## Ir<sub>3</sub>Pr<sub>3</sub>Ba<sub>6</sub>C<sub>2</sub>N (No. 70)
ML-r2SCAN results
plasma frequency: 1.85 eV

## amorphous silicon yttrium aluminum oxide (Y/(Si+Y+Al) = 0.34, Al/(Si+Y+Al) = 0.3)
ML-r2SCAN results
remark: a learned potential made the glass
formation energy per atom: -3.29 eV/atom

## BeNaP (No. 129), In<sub>Be</sub> defect
ML-HSE06 results
remark: further charges may be stable
(+/0) level relative to the valence band maximum: 1.62 eV

## a-La<sub>2</sub>O<sub>3</sub>/indium antimonide gate stack
ML-r²SCAN with hybrid band edges results
remark: a learned potential made the glass; this method failed a lab check
conduction band offset (barrier for electrons): 3.17 eV

## NiAs-type CoAs(10-13)
ML-r2SCAN results
E<sub>surf</sub>: 1.32 J/m²

## Ru<sub>3</sub>In<sub>3</sub>Al<sub>6</sub>Ti<sub>16</sub>Hf<sub>3</sub> (No. 107)
ML-r2SCAN results
plasma frequency: 1.73 eV

## lanthanum oxybromide (001) (matlockite structure) covered by rhenium(0001)
ML-r²SCAN+rVV10 with HSE06 band edges results
n-type Schottky barrier height: 1.42 eV

## a-HfLaON (21.6 at.% Hf, 19.9 at.% La, 29.2 at.% O and 29.2 at.% N)
ML-r²SCAN+rVV10 results
remark: a learned potential made the glass
E-modulus: 102 GPa

## Fe<sub>2</sub>OsHf<sub>3</sub>(01-12) (No. 164)
ML-r2SCAN results
workfunction: 4.36 eV

## β-Al<sub>0.25</sub>In<sub>0.5</sub>Ga<sub>1.25</sub>O<sub>3</sub>/β-Ga<sub>2</sub>O<sub>3</sub> (substrate: β-Ga<sub>2</sub>O<sub>3</sub>(010))
an ML model of a dielectric-dependent hybrid+SOC results
remark: this method failed a lab check
valence band discontinuity ΔE<sub>v</sub> (positive if higher in β-Al<sub>0.25</sub>In<sub>0.5</sub>Ga<sub>1.25</sub>O<sub>3</sub>): 0.16 eV

## Mg3CdSe4 (Pmn21), temperature: 300
ML-r²SCAN+rVV10 results
κ<sub>L</sub> (avg., isotopically pure, 300 K, r2SCAN-BTE): 6.9 W m-1 K-1

## ZnBr<sub>2</sub> in bilayer form
ML-r²SCAN+rVV10 results
remark: this method failed a lab check
work of separation W<sub>sep</sub>: 0.189 J/m²